# Neural-network predictions for real and hypothetical materials (not simulated directly)

We ran ML-DFT (r2SCAN) on Ta3Rh on amorphous SiO2 (remark: a learned potential made the glass; this method failed a lab check) and found that its effective work function is 4.08 eV.
We ran ML-DFT (r2SCAN) on the largely disordered NiSr/a-ZrO2 interface (remark: a learned potential made the glass; this method failed a lab check) and found that its effective work function is 3.51 eV.
We ran ML-DFT (r2SCAN) on the crystalline V3NbC4/a-Al2O3 interface, with 7 O/nm² at the interface (remark: a learned potential made the glass; this method failed a lab check) and found that its effective work function is 4.70 eV.
We ran ML-DFT (r2SCAN) on largely disordered BeSi on amorphous ZrO2 with 2 O/nm² between them (remark: a learned potential made the glass; this method failed a lab check) and found that its effective work function is 3.66 eV.
We ran ML-DFT (r2SCAN) on crystalline Pd3WN4 on amorphous ZrO2 with 7 O/nm² between them (remark: a learned potential made the glass; this method failed a lab check) and found that its effective work function is 5.27 eV.
When largely disordered AlHf on amorphous ZrO2 is calculated with ML-DFT (r2SCAN) (remark: a learned potential made the glass; this method failed a lab check), the effective work function is 3.66 eV.
We ran ML-DFT (r2SCAN) on the CuSb/a-Al2O3 interface, with 4.5 O/nm² at the interface (remark: a learned potential made the glass; this method failed a lab check) and found that its effective work function is 5.28 eV.
When the Hf3Sc/a-HfO2 interface, with 4.5 O/nm² at the interface is calculated with ML-DFT (r2SCAN) (remark: a learned potential made the glass; this method failed a lab check), the effective work function is 3.45 eV.
When Pb3Ir on amorphous SiO2 is calculated with ML-DFT (r2SCAN) (remark: a learned potential made the glass; this method failed a lab check), the effective work function is 3.86 eV.
When crystalline Mg3Ni on amorphous HfO2 with 4.5 O/nm² between them is calculated with ML-DFT (r2SCAN) (remark: a learned potential made the glass; this method failed a lab check), the effective work function is 3.46 eV.
When the HfTa/a-Al2O3 interface, with 4.5 O/nm² at the interface is calculated with ML-DFT (r2SCAN) (remark: a learned potential made the glass; this method failed a lab check), the effective work function is 3.72 eV.
When the crystalline Pt3Mo/a-Al2O3 interface is calculated with ML-DFT (r2SCAN) (remark: a learned potential made the glass; this method failed a lab check), the effective work function is 5.20 eV.
When BeNb on amorphous Al2O3 is calculated with ML-DFT (r2SCAN) (remark: a learned potential made the glass; this method failed a lab check), the effective work function is 3.81 eV.
We ran ML-DFT (r2SCAN) on the crystalline Hf3Pd/a-HfSiO4 interface (remark: a learned potential made the glass; this method failed a lab check) and found that its effective work function is 3.92 eV.
When the crystalline VWN2/a-ZrO2 interface, with 7 O/nm² at the interface is calculated with ML-DFT (r2SCAN) (remark: a learned potential made the glass; this method failed a lab check), the effective work function is 5.25 eV.
We ran ML-DFT (r2SCAN) on Mn on amorphous SiO2 (remark: a learned potential made the glass; this method failed a lab check) and found that its effective work function is 4.25 eV.